crystal, method, density [g/cm³]
"a-Ge–Si–Te–Se (34 at.% Ge, 9 at.% Si, 46 at.% Te and 11 at.% Se)", an ML model of a learned potential, 4.89
"a-Ta-Si-Y-O-N (cation ratio Ta:Si:Y = 46:31:23, N/(N+O) = 0.29)", an ML model of a learned potential, 5.94
"a-Si-Sc-O-N (cation ratio Si:Sc = 70:30, N/(N+O) = 0.11)", an ML model of a learned potential, 2.71
"a-Si-Y-O-N (cation ratio Si:Y = 52:48, N/(N+O) = 0.27)", an ML model of a learned potential, 4.03